Estimated by a model fitted to DFT

When P-3m1 Ta2C(01-11) on I-42d AgGaTe2(110) is calculated with ML-predicted r2SCAN+rVV10 (remark: this method failed a lab check: work of separation), the work of separation W_sep is 1.65 J/m².

When a Ti₂AlN(0001)/LiC(011) junction is calculated with ML-predicted r2SCAN+rVV10 (remark: this method failed a lab check: work of separation), the work of separation W_sep is 2.53 J/m².

When In(101) on Pb-ended PbTiO3(100) (tetragonal perovskite structure) is calculated with ML-predicted r2SCAN+rVV10 (remark: this method failed a lab check: a work of adhesion's change between two substrates), the work of separation W_sep is 0.49 J/m².

We ran ML-predicted r2SCAN+rVV10 on Fm-3m Co(110) on P212121 Ag2SiO3(001) (remark: this method failed a lab check: work of separation) and found that its work of separation W_sep is 2.23 J/m².

We ran ML-predicted r2SCAN+rVV10 on an Ag₂ZnSnS₄(001)/Cs₂S(001) junction and found that its work of separation W_sep is 0.72 J/m².

We ran ML-predicted r2SCAN+rVV10 on Cmcm YGe(001) on P4/mmm FePt(101) and found that its work of separation W_sep is 2.58 J/m².

When Pm-3m TbMg(100) on P-3m1 MgI2(01-11) is calculated with ML-predicted r2SCAN+rVV10 (remark: this method failed a lab check: work of separation), the work of separation W_sep is 1.05 J/m².

We ran ML-predicted r2SCAN+rVV10 on a SrHCl(001)/MgSiAs₂(110) junction and found that its work of separation W_sep is 0.34 J/m².

When an YIr₂(100)/LaS(100) junction is calculated with ML-predicted r2SCAN+rVV10, the work of separation W_sep is 2.04 J/m².

When a fcc Co(111)/Nb₂B₃(111) junction is calculated with ML-predicted r2SCAN+rVV10, the work of separation W_sep is 3.87 J/m².

We ran ML-predicted r2SCAN+rVV10 on a TaN(101̄1) (P6̄m2)/ScPt₃(111) junction and found that its work of separation W_sep is 4.62 J/m².

We ran ML-predicted r2SCAN+rVV10 on a Ti₂N(110)/NbAs₂(001) junction and found that its work of separation W_sep is 4.48 J/m².

When a Ni₃S₂(101̄1)/InSe(0001) (P6₃/mmc) junction is calculated with ML-predicted r2SCAN+rVV10 (remark: this method failed a lab check: work of separation), the work of separation W_sep is 0.44 J/m².

We ran ML-predicted r2SCAN+rVV10 on a RuGa₂(001)/FeBO₃(0001) junction and found that its work of separation W_sep is 1.57 J/m².

We ran ML-predicted r2SCAN+rVV10 on Fm-3m Ni(110) on I4/mcm W5Si3(100) and found that its work of separation W_sep is 3.73 J/m².

When Sb(0001) on top of C-terminated Ti₃AlC(111) (antiperovskite type) is calculated with ML-predicted r2SCAN+rVV10 (remark: this method has passed no lab check, and failed one on pairs that react), the work of separation W_sep is 1.29 J/m².

We ran ML-predicted r2SCAN+rVV10 on I-42d CuInS2(110) on R-3m RbLaO2(10-14) and found that its work of separation W_sep is 0.75 J/m².

We ran ML-predicted r2SCAN+rVV10 on a cubic GaN(110)/HfGeTe₄(010) junction and found that its work of separation W_sep is 0.28 J/m².

When a ZrB₂(101̄1)/AlSb(100) junction is calculated with ML-predicted r2SCAN+rVV10 (remark: this method failed a lab check: work of separation), the work of separation W_sep is 1.93 J/m².

When an Al(111)/LiNbO₂(0001) junction is calculated with ML-predicted r2SCAN+rVV10 (remark: this method failed a lab check: work of separation), the work of separation W_sep is 0.67 J/m².

When a Tc(0001)/bcc W(100) junction is calculated with ML-predicted r2SCAN+rVV10, the work of separation W_sep is 5.63 J/m².

We ran ML-predicted r2SCAN+rVV10 on a La₂O₂Te(101)/KZnF₃(100) junction and found that its work of separation W_sep is 1.24 J/m².

When Fm-3m Co(100) on Pm-3n Mo3Ga(111) is calculated with ML-predicted r2SCAN+rVV10, the work of separation W_sep is 4.31 J/m².

When a cubic ZnS(100)/Ca₃Ti₂O₇(100) junction is calculated with ML-predicted r2SCAN+rVV10, the work of separation W_sep is 1.21 J/m².

When an AlB2-type YSi₂(101̄1)/Ti₃AlC₂(0001) junction is calculated with ML-predicted r2SCAN+rVV10, the work of separation W_sep is 3.51 J/m².

When Pt(111) on top of KMgF₃(110) (cubic perovskite type) is calculated with ML-predicted r2SCAN+rVV10 (remark: this method failed a lab check: a work of adhesion's change between two substrates), the work of separation W_sep is 0.52 J/m².

We ran ML-predicted r2SCAN+rVV10 on Pnnm NiSb2(110) on Pnma GeSe(001) (remark: this method failed a lab check: work of separation) and found that its work of separation W_sep is 0.49 J/m².

We ran ML-predicted r2SCAN+rVV10 on C2/m Gd3BiO3(100) on F-43m ZnS(100) and found that its work of separation W_sep is 1.14 J/m².

We ran ML-predicted r2SCAN+rVV10 on a FePd(001)/Y₂MoO₆(100) junction (remark: this method failed a lab check: work of separation) and found that its work of separation W_sep is 2.06 J/m².

We ran ML-predicted r2SCAN+rVV10 on a TlI(010)/ZrSiO₄(110) junction and found that its work of separation W_sep is 0.4 J/m².

We ran ML-predicted r2SCAN+rVV10 on a ScPt(110)/BaMg₂Sb₂(101̄1) junction (remark: this method failed a lab check: work of separation) and found that its work of separation W_sep is 1.3 J/m².

When a Ho(101̄1)/LaMg₂(110) junction is calculated with ML-predicted r2SCAN+rVV10, the work of separation W_sep is 1.99 J/m².